Estimates, from a fitted model

Columns: ML-estimated enthalpy of formation [eV/atom]; ML-estimated volume per atom [Å³/atom]; ML-estimated Debye temperature [K]; ML-estimated melting point [K]
Nb-Ni compound NbNi2 [P63/mmc, no. 194] = -0.24 13.0 400 1680
Nb-Hg compound NbHg3 = 0.07 19.6 190 1085
CoAs2.42P0.5 = -0.28 16.6 440 1306
Co-Mg compound CoMg3 = -0.01 18.5 400 994
CuCl2O6 = -0.22 14.2 240 440
cadmium molybdenum oxide (Cd0.996Mo0.004O) [P63mc, no. 186] = -1.29 14.7 270 1628
potassium tungsten bromide (K2WBr6) = -1.27 31 130 806
barium lithium aluminum phosphide (BaLiAl3P4) = -0.94 21 400 1767
Mg(SbS3)2 = -0.52 23 250 868
Cu8SnTe6 = -0.17 22 200 1116
SmOF = -4.18 14.2 390 2456
ordered AuI0.5Cl0.5O = -0.13 21 140 655
Ti-Al-Co compound TiAl0.0995Co1.8905 [P6/mmm, no. 191] = -0.36 12.6 450 1585
BiSeCl = -0.67 27 150 804
BaPbS3 = -1.14 28 200 1158
Ag2TeO4 [Fd-3m, no. 227] = -0.75 14.1 210 993
La-Co-Sn compound LaCo3Sn8 = -0.27 21 290 1180
Eu-Pb compound Eu2Pb3 [Pnna, no. 52] = -0.63 31 140 1133
CS [Fm-3m, no. 225] = 0.61 21 200 365
ytterbium oxide (YbO2) = -3.15 12.0 400 2248
ordered RbLiSe0.5S0.5 = -1.41 25 250 1115
NaTcS4 [I41/a] = -0.63 23 220 810
lanthanum technetium oxide (La2Tc2O7) = -2.75 12.9 440 2053
CdGe2 = 0.08 22 230 633